Machine-learning estimates, not calculations

Q: What does estimated HSE06 give for interstitial C next to interstitial O in zinc-blende SiGe (F-43m) (an ordered alloy) (remark: shallow levels aren't counted)?
A: The (0/1−) level's depth below the conduction band minimum is 0.01 eV.

Task: estimate the estimated HSE06 result for the silicon–nitrogen complex (Si_C–N_C) in diamond (carbon).
Answer: E_bind (positive if bound) for N_C• + Si_C× → (N_C–Si_C)• 1.14 eV

Task: estimate the surrogate HSE06 result for the tungsten–carbon complex (W_Hf–C_O) in monoclinic hafnia (P2₁/c) (remark: shallow levels aren't counted).
Answer: (2−/3−) level relative to the valence band maximum 5.64 eV

Task: estimate the ML-predicted r²SCAN result for Zn migration by the interstitial mechanism in ZrSiO4 (I41/amd) (zircon-type, charge +2).
Answer: migration barrier 0.07 eV

Task: estimate the ML-predicted HSE06 result for the manganese–tin complex (Mnᵢ–Sn_In) in zinc-blende indium(III) phosphide (remark: shallow levels aren't counted).
Answer: (1+/0) level relative to the valence band maximum 1.3 eV

Task: estimate the estimated HSE06 result for the antimony–arsenic complex (Sb_Ga–As_P) in zinc-blende gallium(III) phosphide.
Answer: E_bind (positive if bound) for neutral pair from neutral constituents 0.23 eV

Q: What does ML-estimated HSE06 give for the gallium–calcium complex (Ga_Mo–Ca_Mo) in 2H-molybdenum disulphide (P6₃/mmc)?
A: The E_bind (positive if bound) for EF at the CBM is -1.29 eV.

Q: What does estimated HSE06 give for the potassium–indium complex (K_Si–In_Si) in orthorhombic Si₂N₂O (disilicon dinitride oxide) (Cmc2₁) (remark: shallow levels aren't counted)?
A: The (3−/4−) level's depth below the conduction band minimum is 2.69 eV.

Q: What does estimated HSE06 give for the sulfur–sodium complex (S_O–Na_Y) in cubic yttria (Ia3̄) (remark: shallow levels aren't counted)?
A: The (2+/0) level relative to the valence band maximum is 1.84 eV.

Task: estimate the ML-HSE06 result for Ca on Ti's site next to N on O's site in rutile TiO2 (P42/mnm).
Answer: E_bind (positive if bound) for neutral pair from neutral constituents 2.56 eV

Q: What does ML-estimated r²SCAN give for diffusion of nitrogen-site selenium via nitrogen vacancies in WC-type tantalum mononitride?
A: The migration barrier is 5.32 eV.

Q: What does ML-estimated HSE06 give for the boron–aluminum complex (B_Si–Al_Hf) in hafnon (hafnium orthosilicate)?
A: The E_bind (positive if bound) for EF at the CBM is -0.34 eV.

Task: estimate the surrogate HSE06 result for diffusion of gallium-site hafnium via gallium vacancies in zinc-blende gallium antimonide (charge state +1).
Answer: migration barrier 1.99 eV

Q: What does surrogate HSE06 give for a vacancy of C next to interstitial K in 4H-SiC (P63mc)?
A: The E_bind (positive if bound) for neutral pair from neutral constituents is 2.49 eV.

Q: What does estimated HSE06 give for the sodium–lanthanum complex (Na_Al–La_Al) in alpha-aluminum oxide?
A: The E_bind (positive if bound) for La_Al• + Na_Al• → (La_Al–Na_Al)•• is 0.76 eV.

Q: What does ML-estimated HSE06 give for Ba on Cu's site next to Hf on Cu's site in Cu2O (Pn-3m) (remark: shallow levels aren't counted)?
A: The (2+/1+) level relative to the valence band maximum is 1.22 eV.

Task: estimate the estimated r²SCAN result for Heᵢ migration in bcc niobium metal.
Answer: migration barrier 0.16 eV

Task: estimate the surrogate r²SCAN result for Te migration by the interstitial mechanism in HfZrO4 (Pc) (ordered ferroelectric, charge 0).
Answer: migration barrier 1 eV

Q: What does ML-HSE06 give for the silicon–nitrogen complex (Si_Ti–N_O) in tetragonal STO (I4/mcm)?
A: The E_bind (positive if bound) for N_O•• + Si_Ti× → (N_O–Si_Ti)•• is 0.46 eV.

Task: estimate the ML-estimated HSE06 result for the carbon–barium complex (C_Be–Ba_Be) in bromellite (beryllia) (remark: shallow levels aren't counted).
Answer: (0/2−) level relative to the valence band maximum 7.16 eV

Task: estimate the surrogate HSE06 result for the beryllium–oxygen complex (Beᵢ–O_N) in wurtzite gallium(III) nitride (remark: shallow levels aren't counted).
Answer: (3+/1+) level relative to the valence band maximum 2.56 eV

Task: estimate the ML-predicted HSE06 result for interstitial Co next to interstitial Li in ZnTe (F-43m).
Answer: E_bind (positive if bound) for EF at midgap -0.21 eV

Q: What does ML-estimated r²SCAN give for Cl migration by the vacancy mechanism in NiSi2 (Fm-3m) (fluorite-type, on Ni's site, paired with a vacancy of Ni)?
A: The migration barrier is 2.82 eV.

Q: What does estimated HSE06 give for the selenium–iron complex (Se_N–Fe_Si) in beta-silicon nitride?
A: The E_bind (positive if bound) for Fe_Si× + Se_N• → (Fe_Si–Se_N)• is 0.65 eV.

Task: estimate the ML-predicted HSE06 result for the hydrogen–cobalt complex (Hᵢ–Coᵢ) in 2H-aluminum nitride.
Answer: E_bind (positive if bound) for neutral pair from neutral constituents 3.27 eV

Q: What does estimated HSE06 give for the tantalum–selenium complex (Ta_Zr–Se_O) in monoclinic zirconium dioxide (P2₁/c)?
A: The E_bind (positive if bound) for neutral pair from neutral constituents is 0.3 eV.

Task: estimate the estimated HSE06 result for Re on W's site next to a vacancy of W in 2H-WS2 (P63/mmc) (remark: shallow levels aren't counted).
Answer: (2−/3−) level's depth below the conduction band minimum 0.01 eV

Task: estimate the estimated r²SCAN result for diffusion of ruthenium-site copper via ruthenium vacancies in hcp ruthenium metal.
Answer: migration barrier 2.08 eV

Q: What does ML-r²SCAN give for Tiᵢ migration in rock-salt magnesia (charge state 0)?
A: The migration barrier is 0.67 eV.

Task: estimate the surrogate HSE06 result for the lithium–barium complex (Li_Ga–Ba_Ga) in monoclinic gallium(III) oxide (remark: shallow levels aren't counted).
Answer: (0/1−) level relative to the valence band maximum 1.74 eV

Task: estimate the ML-r²SCAN result for Sn migration by the interstitial mechanism in ZnSe (F-43m) (zinc-blende, charge 0).
Answer: migration barrier 0.72 eV

Q: What does estimated HSE06 give for the hydrogen–copper complex (Hᵢ–Cu_W) in 2H-tungsten diselenide?
A: The E_bind (positive if bound) for Cu_W′′ + Hᵢ× → (Cu_W–Hᵢ)′′ is 1.39 eV.